1. Ti₉C₂N₄ (P3̄c1): ML-r2SCAN B_0 225 GPa
2. a-Ge₁₆Te₃₈Se₄₆: ML-r2SCAN+rVV10 (remark: a learned potential made the glass) energy of formation 0.0 eV atom⁻¹
3. PbSn₀.₅Ti₀.₅O₃/KNb₀.₇₅Sb₀.₂₅O₃ heterojunction, coherently strained to (001)-oriented LaScO₃: an ML model of a dielectric-dependent hybrid + SOC (remark: this method failed a lab check) conduction band offset of KNb₀.₇₅Sb₀.₂₅O₃ with respect to PbSn₀.₅Ti₀.₅O₃ -0.8 eV
4. MoAl (P6₃/mmc): ML-PBEsol room-temperature resistivity 18 uOhm cm
5. AcV₃O₉ (P2₁/m), substitutional C impurity at the O site: ML-r2SCAN with HSE06 band edges (remark: further charges may be stable) donor level (+/0) above E_v 3.0 eV
6. YO₀.₃₃N₀.₇₈/4H-SiC stack: ML-r2SCAN with hybrid band edges (remark: a learned potential made the glass; this method failed a lab check) conduction band offset of Y₁O₀.₃₃N₀.₇₈ with respect to 4H-SiC -0.8 eV
7. CuAu₅Se₃ (P1̄): ML-r2SCAN+rVV10 intraband plasma frequency 2.0 eV
8. amorphous Bi33Al29La28Zr10 oxide: ML-r2SCAN+rVV10 (remark: a learned potential made the glass) energy of formation -2.8 eV atom⁻¹
9. Al₂O₃ covered by Fe₃Zr: ML-r2SCAN (remark: a learned potential made the glass) unrelaxed work of separation 2.9 J m⁻²
10. GaB₂ (P6/mmm): ML-r2SCAN B_0 165 GPa
11. InAsP (P content 62.5%)/InAs heterojunction, coherently strained to (110)-oriented InP: ML-HSE06 + SOC (remark: this method failed a lab check) valence band offset of InAs₀.₃₇₅P₀.₆₂₅ with respect to InAs -0.4 eV
12. Pb(001) on ZrN(110): ML-r2SCAN+rVV10 (remark: this method failed a lab check) separation work 1.7 J m⁻²
13. C₁₆H₁₉BrO₃ (P1̄): ML-HSE06 estimated bandgap energy 4.4 eV
14. ordered CuIn₀.₅Al₀.₅Se₂ (I4̄2m): ML-HSEsol estimated bandgap energy 1.2 eV
15. La₃CuS₅ (R3), substitutional P impurity at the S site, in the growth regime where the defect forms most readily: ML-r2SCAN+rVV10 with HSE06 band edges (remark: further charges may be stable) defect formation energy at mid-gap 1.4 eV
16. Li₂₁Hf₁₂Mg₄NbNi₁₂Pd₂ (P4mm): ML-r2SCAN E_form -0.2 eV atom⁻¹